Q: What does ML-r²SCAN+rVV10 give for a-Ge17Si36Sb39Se8 (remark: a learned potential made the glass)?
A: The ΔEf is 0.14 eV/atom.